A fitted model's guesses for real and hypothetical materials (not simulated directly)

Crystal, Theory, Remark, Result
amorphous Sb14Ge12Se74, ML-r2SCAN+D3, a learned potential made the glass, estimated gap without tail states 1.5 eV
amorphous As60Al32Sc8 oxynitride with 8% N, ML-r2SCAN, a learned potential made the glass, estimated gap with tail states 3.2 eV